# Neural-network predictions for possibly hypothetical materials (not simulated directly)

When Cd-doped Mo at 750 K is calculated with ML-r²SCAN, the free energy of segregation to grain boundaries is -0.98 eV.
When Rh-doped Al at 750 K is calculated with ML-r²SCAN, the free energy of segregation to grain boundaries is -0.51 eV.
When Sn-doped Ag at 900 K is calculated with ML-r²SCAN, the free energy of segregation to grain boundaries is -0.13 eV.
We ran ML-r²SCAN on Ba-doped Ag at 450 K and found that its free energy of segregation to grain boundaries is -1.43 eV.
When Sn-doped Au at 900 K is calculated with ML-r²SCAN, the free energy of segregation to grain boundaries is -0.31 eV.
When I-doped Ag at 800 K is calculated with ML-r²SCAN, the free energy of segregation to grain boundaries is -0.60 eV.
When As in Cu at 900 K is calculated with ML-r²SCAN, the free energy of segregation to grain boundaries is -0.58 eV.
We ran ML-r²SCAN on Co-doped Ti at 700 K and found that its free energy of segregation to grain boundaries is -0.66 eV.
We ran ML-r²SCAN on K-doped Pd at 550 K and found that its free energy of segregation to grain boundaries is -0.98 eV.
We ran ML-r²SCAN on I in Rh at 800 K and found that its free energy of segregation to grain boundaries is -1.29 eV.
When Si-doped Co at 550 K is calculated with ML-r²SCAN, the free energy of segregation to grain boundaries is -0.29 eV.
When Tl-doped Al at 400 K is calculated with ML-r²SCAN, the free energy of segregation to grain boundaries is -0.77 eV.